| Compound | Method | Interface dipole [eV] |
|---|---|---|
| Bi2O2Se(103)/BaPbO3(001) interface | ML-r2SCAN+rVV10 | -0.60 |